- Ba4Ru3O10 [C2], neutral O vacancy, O-rich: ML-r2SCAN formation energy 3.25 eV
- ClF₃RbSb (101) [#121], from the bulk band edges: ML-HSE06 ionization potential (IP) 6.95 eV
- H₂O₆Se₂Zn [#14], neutral O vacancy, O-rich growth conditions: ML-r2SCAN formation energy 2.48 eV
- 6H-SiC(0001) with a CoSn₂ overlayer: ML-r²SCAN with HSE06 band edges (remark: this method failed a lab check) Ec − EF at the interface 1.05 eV
- K0.5Na0.5TaO3/Ba0.5Ca0.5TiO3 on BaZr0.25Ti0.75O3(001): an ML model of a dielectric-dependent hybrid+SOC (remark: this method failed a lab check) valence-band edge of K₀.₅Na₀.₅TaO₃ above that of Ba₀.₅Ca₀.₅TiO₃ -0.28 eV
- CuZn(110) on MgO(001) (rock salt structure): ML-r²SCAN+rVV10 (remark: this method failed a lab check) work of separation (WoS) 0.61 J/m^2
- Al2Co7Ge4 [C2/m]: ML-r2SCAN estimated electronic band gap 0.00 eV
- a-B-Si (49 at.% Si, balance B, density 2.061 g/cm³): ML-r²SCAN+rVV10 (remark: a learned potential made the glass) formation energy 0.36 eV per atom
- 1L PbI₂ contacted by Sb(011̄2): ML-r²SCAN+rVV10 unrelaxed work of separation W_sep 0.23 J/m^2
- P3221 SiO2(10-10) on P63/mmc NiSb(10-10): ML-r²SCAN+rVV10 (remark: this method failed a lab check) work of interfacial separation 1.47 J/m^2
- CsTlPbF6 [P312], F on Pb's site: ML-r²SCAN with HSE06 band edges (remark: further charges may be stable) trap level Et − Ev (+/0) 1.20 eV
- A15 PtTi₃: ML-r2SCAN shear modulus G 63 GPa